Calculated results with some random noise added

formula  symmetry  case  functional  remark  result
4H-SiC  P63mc  Ti on Si's site next to interstitial N  approximate HSE06  Ti_Si–N_i can rearrange into a lower defect; N_i can rearrange into a lower defect  binding energy (positive if they attract) (Ti_Si(0) + N_i(+1) → Ti_Si–N_i(+1)) 0.92 eV
wurtzite GaN  P6_3mc  In(i) migration, charge state +3  approximate r2SCAN  In r2SCAN a form with the displaced host atom further from the guest, or the host further rearranged, lies up to 0.3 eV below the lowest compact form  migration barrier (within the (0 0 1) plane) 0.69 eV
garnet Y3Al5O12  Ia-3d  Cl(i) migration, charge state -1  approximate r2SCAN  In r2SCAN a form with the displaced host atom further from the guest, or the host further rearranged, lies up to 0.7 eV below the lowest compact form  migration barrier (along [1 -1 1]) 1.03 eV
zinc-blende ZnSe  F-43m  In on Zn's site next to a vacancy of Zn  approximate HSE06  -  binding energy (positive if they attract) (between neutral defects) 2.67 eV
monoclinic HfO2  -  Ca-W pair (Ca(Hf)–W(Hf))  approximate HSE06  -  binding energy (positive if they attract) (Ca_Hf(-2) + W_Hf(-1) → Ca_Hf–W_Hf(-3)) -0.01 eV
θ-Al2O3  C2/m  Hf on Al's site next to Si on Al's site  approximate HSE06  -  binding energy (positive if they attract) (Hf_Al(-1) + Si_Al(0) → Hf_Al–Si_Al(-1)) 1.34 eV
2H-MoS2  -  W-vacancy pair (W(Mo)–V(S))  approximate HSE06  -  binding energy (positive if they attract) (between neutral defects) 0.02 eV
cubic BAs  -  H in an interstitial position (H(i))  approximate HSE06  -  transition level below conduction band (0/-1) 0.86 eV
HfZrO4  Pc  Sr-vacancy pair (Sr(Hf)–V(O)), ordered alloy phase  approximate HSE06  -  transition level above valence band (-2/-4) 4.96 eV
c-BN  -  C-Mg pair (C(B)–Mg(B))  approximate HSE06  -  transition level above valence band (0/-2) 6.03 eV
monoclinic ZrO2  P21/c  Ga on Zr's site next to Ga on Zr's site  approximate HSE06  -  transition level above valence band (0/-2) 1.97 eV
zinc-blende GaAs  F-43m  In-vacancy pair (In(Ga)–V(As))  approximate HSE06  -  transition level above valence band (+1/-1) 1.42 eV
bixbyite In2O3  Ia-3  Mo on In's site next to interstitial F  approximate HSE06  F_i can rearrange into a lower defect  binding energy (positive if they attract) (Mo_In(+1) + F_i(-1) → Mo_In–F_i(0)) 0.82 eV
β-Ga2O3  -  Be-Fe pair (Be(Ga)–Fe(Ga))  approximate HSE06  -  binding energy (positive if they attract) (Be_Ga(0) + Fe_Ga(+1) → Be_Ga–Fe_Ga(+1)) 0.36 eV
β-Si3N4  P6_3/m  Si-H pair (Si(N)–H(i))  approximate HSE06  -  binding energy (positive if they attract) (Fermi level at the conduction band's bottom) 0.16 eV
w-AlN  -  Hf-vacancy pair (Hf(Al)–V(N))  approximate HSE06  -  binding energy (positive if they attract) (Hf_Al(+1) + v_N(+2) → Hf_Al–v_N(+3)) -0.73 eV
fluorite-type CoSi2  Fm-3m  diffusion of Co-site Cu via Co vacancies  approximate r2SCAN  -  migration barrier (in all three dimensions) 2.86 eV
zincite (ZnO)  -  Mg-H pair (Mg(Zn)–H(i))  approximate HSE06  -  binding energy (positive if they attract) (Mg_Zn(0) + H_i(+1) → Mg_Zn–H_i(+1)) 0.2 eV
bulk 2H-WSe2  P6_3/mmc  Fe(i) migration, charge state 0, unpaired electrons: 2  approximate r2SCAN  -  migration barrier (within the (0 0 1) plane) 0.19 eV
α-quartz SiO2  P3_221  F-P pair (F(O)–P(Si))  approximate HSE06  -  binding energy (positive if they attract) (F_O(-1) + P_Si(+1) → F_O–P_Si(0)) 3.2 eV
diamond-cubic C  Fd-3m  Co(i) migration, charge state 0, unpaired electrons: 1  approximate HSE06  -  migration barrier (in all three dimensions) 0.24 eV
rock-salt ZrN  Fm-3m  diffusion of Zr-site Ta via Zr vacancies  approximate r2SCAN  -  migration barrier (in all three dimensions) 4.06 eV
zircon-type HfSiO4  -  Ti-Y pair (Ti(Hf)–Y(Hf))  approximate HSE06  -  binding energy (positive if they attract) (Ti_Hf(0) + Y_Hf(-1) → Ti_Hf–Y_Hf(-1)) -0.11 eV
zircon-type ZrSiO4  I4_1/amd  Pd(i) migration, charge state 0  approximate r2SCAN  -  migration barrier (along [0 0 1]) 0.28 eV